Task: estimate the ML-hybrid DFT (HSE06) result for AcLaO3 (actinium lanthanum oxide) (#123).
Answer: net spin moment 0.000 μB/atom